Calculated results with some random noise added

[approximate HSE06] polar orthorhombic HfO2 (Pca2_1), pair made of a substitutional La impurity at the Hf site and a substitutional Y impurity at the Hf site (La_Hf–Y_Hf): transition level above valence band (0/-2) = 1.21 eV
[approximate HSE06] 4H-SiC, pair made of a substitutional Cl impurity at the C site and interstitial N (Cl_C–N_i) (remark: N_i can rearrange into a lower defect): binding energy (positive if they attract) (Cl_C(0) + N_i(-1) → Cl_C–N_i(-1)) = 2.21 eV